Machine-learning estimates, not calculations

Crystal	System	Functional	Result
m-HfO$_2$	substitutional Mo on the Hf site neighboring a Li interstitial	ML-hybrid DFT (HSE06)	E$_b$ (neutral pair from neutral constituents, energy cost of separating the pair) 1.37 eV
corundum (Al$_2$O$_3$)	substitutional Ca on the Al site neighboring the Al self-interstitial	surrogate hybrid DFT (HSE06)	E$_b$ ($\mathrm{Ca_{Al}}^{-}$ + $\mathrm{Al_{i}}^{+}$ → ($\mathrm{Ca_{Al}}$–$\mathrm{Al_{i}}$)$^{0}$, energy cost of separating the pair) 0.98 eV